A fitted model's guesses for known or invented materials (not first-principles results)

Compound, Symmetry, Case, Functional, Remark, Result
LaPb₃ on Si (110), -, -, ML-r2SCAN meta-GGA, -, interface energy 0.63 J/m²
ZrSi, Pnma, "neutral missing Zr atom (v_Zr), Zr-rich", ML-r2SCAN meta-GGA, -, defect formation energy 4.09 eV
Sb₂S₃ (100) (Pnma) with a Mo (110) (Im3̄m) overlayer, -, -, ML-r2SCAN+rVV10, this method failed a lab check, work of separation 2.69 J/m²
Ru (0001) on top of KBr (001), -, -, ML-r2SCAN+rVV10 with HSE06 band edges, -, electron barrier 2.16 eV
CsCoHP₃O₁₀, C2, -, ML-r2SCAN+U, -, hole mass 6.4 m_e
Zr₅C₃As₂, R3̄m, -, ML-r2SCAN meta-GGA, -, shear modulus 112 GPa
CaZnSn₂O₆ (001), C2/c, -, an ML model of the study of adsorption in HSE06+D4 (starting from r2SCAN's structures), -, adsorption energy of OH by HSE06+D4 1.91 eV
P63/mmc TlInS2(0001) on P21/c TaON(11-1), -, -, ML-r2SCAN+rVV10, this method failed a lab check, work of separation 0.26 J/m²
monolayer WSi2N4 on TaN(100), -, -, ML-r2SCAN+rVV10, -, unrelaxed work of separation 0.76 J/m²
Cu₁₆In₇ZrO₃₂, C2, -, ML-r2SCAN+U, -, bulk modulus 180 GPa
Cs₂Ge₃PtC₄I₂N₈, C2/c, -, ML-r2SCAN meta-GGA, -, predicted band gap 1.98 eV
Na2CrO3, Cc, -, ML-r2SCAN meta-GGA, -, electronic permittivity 3.60